Approximate values from a learned model for real and hypothetical materials (not first-principles results)

InGa₂Sb₃ (Cmc2₁, #36), (112) surface, from the bulk band edges by ML-r2SCAN → IP 4.6 eV
Tb(SO₃)Cl (Pnma, #62), (001) surface, from the bulk band edges by ML-HSE06 (remark: 4f levels left out) → IP 8.7 eV
Ba₂BiNbO₆ (C2/m, #12), (001) surface, from the bulk band edges by ML-r2SCAN → IP 3.1 eV
MgCaTe₂ (I-42d, #122), (101) surface, from the bulk band edges by ML-r2SCAN+rVV10 → IP 5.8 eV
barium polonide (Pm-3m, #221), (100) surface, from the bulk band edges by ML-HSE06 → IP 5.6 eV
NaLiGa₂Te₄ (I-4, #82), (110) surface, from the bulk band edges by ML-HSE06 → IP 5.7 eV
magnesium metasilicate (R3, #146), (0001) surface, from the bulk band edges by ML-HSE06 → IP 6.2 eV
CaCdFeGaO₅ (P2₁2₁2₁, #19), (102) surface, from the bulk band edges by ML-HSE06 → IP 5.9 eV
Mn₃ZrS₅ (P2/c, #13), (100) surface, from the bulk band edges by ML-r2SCAN+rVV10 → IP 5.3 eV
Rb₄AgPu₃O₁₂ (I4/m, #87), (100) surface, from the bulk band edges by ML-r2SCAN+U → IP 4.3 eV
Ca₂V₂CrFe₂O₁₁ (F-43m, #216), (110) surface, from the bulk band edges by ML-r2SCAN+U → IP 5.1 eV
Ga2AsP (I-42d), (101) surface, from the bulk band edges by ML-HSE06 → IP 5.2 eV
Ni₂Ge₃O₈ (R-3m, #166), (01-15) surface, from the bulk band edges by ML-r2SCAN+U → IP 7.6 eV
Sr9Nd4Si6Ge6O39 (P21/c), (10-1) surface, from the bulk band edges by ML-HSE06 (remark: 4f levels left out) → IP 7.2 eV
anosovite-type tritantalum pentanitride, (041) surface, from the bulk band edges by ML-HSE06 → IP 6.4 eV
Ca₂SnS₄ (Cmmm, #65), (110) surface, from the bulk band edges by ML-r2SCAN → IP 4.3 eV
KBaAlO₃ (Cc, #9), (010) surface, from the bulk band edges by ML-HSE06 → IP 4.0 eV
BaSrMnS3 (Cmcm), (011) surface, from the bulk band edges by ML-r2SCAN+rVV10 → IP 5.1 eV
PbErCuS3 (Cmcm), (001) surface, from the bulk band edges by ML-r2SCAN (remark: 4f levels left out) → IP 4.9 eV
trisilicon tetranitride (I-43d, #220), (110) surface, from the bulk band edges by ML-HSE06 → IP 7.5 eV
LiCu2NbS4 (P31), (11-20) surface, from the bulk band edges by ML-r2SCAN → IP 5.4 eV
ZnInPSe (R3m), (11-20) surface, from the bulk band edges by ML-HSE06 → IP 5.8 eV
Rb3InAs2 (C2/c), (11-1) surface, from the bulk band edges by ML-HSE06 → IP 2.7 eV
stannic sulfide (P4₂/mnm, #136), (201) surface, from the bulk band edges by ML-r2SCAN → IP 6.6 eV
BaMg₂Ti₂O₇ (Imm2, #44), (100) surface, from the bulk band edges by ML-r2SCAN → IP 5.0 eV
SrSc₂Te₄ (Cmc2₁, #36), (001) surface, from the bulk band edges by ML-r2SCAN → IP 4.8 eV
Ag2BaSiSe4 (Fmm2), (110) surface, from the bulk band edges by ML-r2SCAN+rVV10 → IP 4.2 eV
Sr₂BiPO₆ (P2₁/c, #14), (10-1) surface, from the bulk band edges by ML-r2SCAN → IP 5.2 eV
LiMg₂GaS₄ (I-42m, #121), (001) surface, from the bulk band edges by ML-r2SCAN → IP 6.7 eV
scheelite-type strontium chromate(VI), (001) surface, from the bulk band edges by ML-HSE06 → IP 8.2 eV
ZnGaSnAs₃ (Cm, #8), (20-1) surface, from the bulk band edges by ML-HSE06 → IP 5.0 eV
BeB3PH9 (R3m), (11-20) surface, from the bulk band edges by ML-r2SCAN → IP 7.2 eV